Surrogate-model predictions

A complex of N substituting for O and an O interstitial in alpha-quartz SiO2 was studied in ML-HSE06 (remark: shallow levels aren't counted), where its energy of the -1/-3 transition above the valence band top equals 6.1 eV.
Fe on Sc's site next to Mg on Sc's site in bixbyite Sc2O3 was studied in ML-HSE06 (remark: shallow levels aren't counted), where its transition level above valence band (0/-1) equals 1.32 eV.
Within estimated HSE06, an interstitial O atom immediately neighbouring an extra Ni atom between lattice sites in 4H-SiC (P63mc) (remark: shallow levels aren't counted) is found to have a 0/-2 ionization level above the VBM of 2.72 eV.
Within surrogate HSE06, Ti on In's site next to interstitial vanadium (V, which isn't a vacancy) in bixbyite In2O3 (Ia-3) (remark: shallow levels aren't counted) is found to have a triple donor level (+3/+2) above Ev of 1.98 eV.
Within ML-estimated HSE06, a vacancy of La next to interstitial Be in rhombohedral LaAlO3 (remark: shallow levels aren't counted) is found to have an energy of the +2/+1 transition above the valence band top of 0.06 eV.
Within ML-estimated HSE06, the W_In-H_i pair in zinc-blende InP (F-43m) (remark: shallow levels aren't counted) is found to have a transition level above valence band (+2/+1) of 0.81 eV.
Within ML-estimated HSE06, a single Te vacancy next to one Mn atom in an interstitial position in cubic ZnTe (remark: shallow levels aren't counted) is found to have a position of the +3/+2 level above the VBM of 0.39 eV.
A complex of a single Na interstitial and substitutional Bi on the Ge site at nearest-neighbour separation in diamond-cubic Ge was studied in ML-estimated HSE06 (remark: shallow levels aren't counted), where its position of the +2/0 level above the VBM equals 0.58 eV.